Predictions of a model fitted to DFT (not calculations).

With ML-r2SCAN meta-GGA, we obtain for In5La3O12 (R-3) an estimated bandgap of 2.67 eV.
Calculations on AsHgRb (P63/mmc) with ML-r2SCAN+rVV10 yield an estimated bandgap of 0.00 eV.
With ML-r2SCAN meta-GGA, we obtain for scandium trialuminide (I4/mmm) an estimated bandgap of 0.00 eV.
With ML-r2SCAN meta-GGA, we obtain for Ge2Bi3Te5As2 (P63mc) an estimated bandgap of 0.00 eV.
With ML-r2SCAN meta-GGA, we obtain for Te2Y7Zn2 (Imm2) an estimated bandgap of 0.00 eV.
Calculations on Bi2InTi8 (C2/m) with ML-r2SCAN meta-GGA yield an estimated bandgap of 0.00 eV.
Calculations on SrRe6Cl18 (R-3) with ML-r2SCAN+rVV10 yield an estimated bandgap of 1.76 eV.
With ML-r2SCAN meta-GGA, we obtain for Co3NiPd3RhSn6 (P312) an estimated bandgap of 0.00 eV.